Estimates from a network trained on simulations for known or invented materials.

With ML-r²SCAN, we obtain for amorphous Sb66Ta27Al7 oxynitride with 20% N (remark: a learned potential made the glass) a predicted gap with tail states of 2.42 eV.
With ML-HSE, we obtain for the point defect Hᵢ in NdPS (Pnma) (remark: further charges may be stable; 4f levels left out) a transition level above valence band (+1/0) of 0.77 eV.